| compound | space group | case | functional | remark | result |
|---|---|---|---|---|---|
| TaAlSi | Pnma | - | ML-DFT-r2SCAN | - | real part ε$_1$ of the complex permittivity for 633 nm light 8.2 |
| Na$_2$ZnFeF$_7$ | Imma | - | ML-r2SCAN+U | - | vibrational contribution to the free energy at 1000 K -304 meV/atom |
| LaB2O4Cl | P-1 | - | ML-r2SCAN shifted to the HSE06 gap | - | optical anisotropy Δn in the long-wavelength limit 0.043 |
| Y$_2$Mg$_3$In$_4$ | Cmce | - | ML-DFT-r2SCAN | - | hyperbolic bandwidth 0.000 eV |
| (C$_2$H$_6$)(HAsO$_3$F)$_2$ | C2/c | - | ML-r2SCAN+rVV10 shifted to the HSE06 gap | - | ideal PCE at 0.5 μm absorber thickness (direct transitions only) 0.0 % |
| BaSnVF$_6$ | P$\bar{1}$ | - | ML-r2SCAN+U | - | predicted bandgap volume deformation potential α$_V$ 0.00 eV |
| Cs$_2$RbNa$_2$AsF$_{10}$ | P2$_1$/c | at T = 300 K | ML-DFT-r2SCAN | - | lattice component of thermal conductivity (κ$_l$) 0.58 W m⁻¹ K⁻¹ |
| P$\bar{3}$m1 TiTe$_2$(0001)/P6$_3$/mmc Sr(0001) interface | - | - | ML-r2SCAN+rVV10 | - | contact potential difference Φ(TiTe$_2$) − Φ(Sr) 2.35 eV |
| Li$_4$Hg$_3$Ir$_2$Pb$_3$ | Cm | - | ML-DFT-r2SCAN | - | elastic tensor component C$_{44}$ 23.0 GPa |
| Rb$_2$YSi$_4$O$_{10}$F | I4/m | - | ML-DFT-r2SCAN | - | specific heat at constant volume at 298 K 0.562 J/g·K |
| MnCr2WO8 | Cmmm | - | ML-r2SCAN+U | - | energy offset ΔE to the next same-spin valence band 0.226 eV |
| Ti$_2$Ta$_2$Co | I4/mmm | - | ML-DFT-r2SCAN | - | spin polarization at the Fermi level 3 % |
| Im-3m Fe(110) on Pnma YCuS2(001) | - | - | ML-r2SCAN+rVV10 with HSE06 band edges | this method failed a lab check | barrier height Φ$_{Bp}$ 1.93 eV |
| HfVSnB | P$\bar{3}$m1 | - | ML-DFT-r2SCAN | - | log-log slope of magnetic moment versus volume 6.29 |
| CaNbS$_4$ | P$\bar{1}$ | zirconium dopant on a niobium site (Zr$_{Nb}$) | ML-r2SCAN, against HSE06's band edges | - | deepest defect level measured from the nearest band edge 0.482 eV |
| RaZn$_2$(PO$_4$)$_2$ | P2$_1$/c | - | ML-r2SCAN with spin–orbit coupling | - | valence-band spin-splitting constant 0.0000 eV Å |
| ordered SiGeSe$_{0.125}$S$_{0.875}$ | P4/nmm | - | ML-r2SCAN+rVV10 and r2SCAN | - | strongest infrared line wavenumber 365 1/cm |
| Mn$_2$Sn$_2$O$_5$ | P$\bar{1}$ | - | ML-r2SCAN+U | - | E(lowest non-FM order) − E(FM) -32 meV per magnetic atom |
| P4/mmm MnAl(001)/Fm$\bar{3}$m SrO(100) interface | - | - | ML-r2SCAN+rVV10 | - | dipole potential step across the interface 2.94 eV |
| CaMoN$_2$ | P6$_3$mc | at T = 300 K | ML-DFT-r2SCAN | - | lattice heat diffusivity 14.9 mm²/s |
| LaMoAsN | P4/nmm | - | ML-DFT-r2SCAN | - | elastic tensor component C$_{13}$ 72 GPa |
| Tl2GdNpO8 | P21/m | - | ML-DFT-r2SCAN | - | hole effective mass along c 2.51 m₀ |
| Fr2AgAuF6 | I4/mmm | at 300 K | ML-r2SCAN+rVV10 | - | heat-capacity-weighted anharmonic phonon linewidth as a percentage of frequency 7.37 |
| Mo(110)/O-terminated delafossite-type PdCoO$_2$(0001) interface | - | - | ML-r2SCAN+rVV10 | - | interfacial spacing d 1.73 Å |
| C$_2$H$_8$Br$_3$CdO | P2$_1$/c | - | ML-r2SCAN+rVV10 shifted to the HSE06 gap | - | α at 589 nm (direct transitions only) 0.0 per μm |
| LaSbS4 | P-1 | - | ML-r2SCAN+rVV10 | - | Pugh ratio (K/G) 1.96 |
| CaY$_2$F$_8$ | Fmm2 | - | ML-DFT-r2SCAN | - | pressure derivative of the band gap 45 meV/GPa |
| Cd$_2$NiTeO$_6$ | P$\bar{3}$1c | - | ML-r2SCAN+U | - | widest gap in the phonon density of states 40 1/cm |
| Hf4CoCu | P4/mcc | - | ML-DFT-r2SCAN | - | spin polarization at the Fermi level -5 % |
| InScNiPt$_2$ | P$\bar{3}$m1 | - | ML-DFT-r2SCAN | - | volumetric mass density 12.2 g cm⁻³ |
| BaV$_2$O$_6$ | C222 | - | ML-r2SCAN+U | - | average phonon frequency 381 1/cm |
| KAs5 | Pmc21 | - | ML-r2SCAN+rVV10 | - | hole effective mass along c 0.92 m₀ |